Machine-learning estimates, not calculations

One Co atom in an interstitial position paired with Be on the B sublattice at nearest-neighbour distance in bulk hexagonal BN was studied in estimated HSE06, where its binding energy (positive if they attract) (between neutral defects) equals 5.57 eV.

Within estimated r2SCAN, Si-site O with an adjacent Si vacancy with charge +2 in SiC in P63mc (4H) is found to have an activation energy for migration of 7.21 eV.